Estimated by a model fitted to DFT

Formula & Functional & Remark & Ideal work of separation (W$_{sep}$) [J m-2] \\
\hline
P-421c Pd4Se(100) on Fddd BaAu2P4(001) & estimated r²SCAN+rVV10 & this method failed a lab check: work of separation & 2.77 \\
trigonal Ta$_{2}$C(0001) covered by rhombohedral Y$_{2}$C(10$\bar{1}$4) & estimated r²SCAN+rVV10 & - & 2.95 \\
cubic PbS(100) covered by cubic Na(100) & estimated r²SCAN+rVV10 & this method failed a lab check: work of separation & 0.56 \\
Cmcm HfSi2(010) on Pnma Cd2GeAs4(001) & estimated r²SCAN+rVV10 & this method failed a lab check: work of separation & 1.85 \\
F-43m AlP(110) on P-4m2 Ga2AsP(001) [zincblende (100)] & estimated r²SCAN+rVV10 & - & 1.17 \\
rhombohedral GaF$_{3}$(0001) covered by cubic PrPt$_{2}$(111) & estimated r²SCAN+rVV10 & this method failed a lab check: work of separation & 3.03 \\
orthorhombic BaCO$_{3}$(100) covered by cubic VIr$_{3}$(111) & estimated r²SCAN+rVV10 & this method failed a lab check: work of separation & 0.9 \\
orthorhombic Na$_{2}$PtO$_{2}$(001) covered by cubic Li$_{3}$Sb(110) & estimated r²SCAN+rVV10 & - & 1.14 \\
cubic Co$_{2}$FeAl(110) covered by cubic TaIr$_{3}$(100) & estimated r²SCAN+rVV10 & - & 5.34 \\
hexagonal WB$_{2}$(0001) covered by cubic VRh$_{3}$(110) & estimated r²SCAN+rVV10 & - & 5.58 \\
cubic C(110) covered by cubic VTc(110) & estimated r²SCAN+rVV10 & this method failed a lab check: work of separation & 5.64 \\
tetragonal MnO$_{2}$(100) covered by cubic TiRe(100) & estimated r²SCAN+rVV10 & this method failed a lab check: work of separation & 4.42 \\
P42/mnm MoO2(100) on Pna21 LiB3O5(100) & estimated r²SCAN+rVV10 & this method failed a lab check: work of separation & 1.22 \\
monoclinic ScTaO$_{4}$(110) covered by cubic SrTl(111) & estimated r²SCAN+rVV10 & this method failed a lab check: work of separation & 1.33 \\
hexagonal Ti$_{5}$Si$_{3}$(10$\bar{1}$0) covered by tetragonal Hf$_{3}$Ge$_{2}$(110) & estimated r²SCAN+rVV10 & - & 3.97 \\
cubic ZrN(100) covered by cubic Ir(111) & estimated r²SCAN+rVV10 & - & 3.71 \\